A fitted model's guesses for materials that may not exist (not calculations)

Task: estimate the ML-r²SCAN+rVV10 result for C18H18CoN4O6 (P-1).
Answer: Poisson ratio (ν) 0.32

Task: estimate the ML-r2SCAN meta-GGA result for orthorhombic Ba-Ca-Al compound BaCaAl10 (Pmmm, orthorhombic).
Answer: Poisson ratio (ν) 0.26

Q: What does ML-r2SCAN meta-GGA give for tetragonal V-W-Ru compound V2W2Ru (I4/mmm, tetragonal)?
A: The Poisson ratio (ν) is 0.32.

Task: estimate the ML-r²SCAN+rVV10 result for triclinic Hf3Si2S2I6O29 (P-1, triclinic).
Answer: Poisson ratio (ν) 0.21

Q: What does ML-r2SCAN meta-GGA give for hexagonal Zn-Y-Ga compound ZnY2Ga6 (P6/mmm, hexagonal)?
A: The Poisson ratio (ν) is 0.26.

Task: estimate the ML-r2SCAN meta-GGA result for tetragonal Sc2RhSi2 (scandium rhodium silicide) (P4/mbm, tetragonal).
Answer: Poisson ratio (ν) 0.25

Q: What does ML-r2SCAN meta-GGA give for hexagonal Y2NiSi (yttrium nickel silicide) (P63/m, hexagonal)?
A: The Poisson ratio (ν) is 0.29.

Task: estimate the ML-r²SCAN+rVV10 result for monoclinic Ba-Au-Lu compound Ba2Au3Lu2 (C2/m, monoclinic).
Answer: Poisson ratio (ν) 0.34

Q: What does ML-r2SCAN meta-GGA give for rhombohedral Ti3Sb2(PO4)6 (R3, rhombohedral)?
A: The Poisson ratio (ν) is 0.20.

Q: What does ML-r2SCAN meta-GGA give for orthorhombic Sc4ZrPbSb (scandium zirconium lead antimonide) (Pmn21, orthorhombic)?
A: The Poisson ratio (ν) is 0.27.

Q: What does ML-r²SCAN+rVV10 give for monoclinic Eu3As2S8 (P2, monoclinic)?
A: The Poisson ratio (ν) is 0.30.

Task: estimate the ML-r²SCAN+U result for Ca2CoF6 (P21/c).
Answer: Poisson ratio (ν) 0.27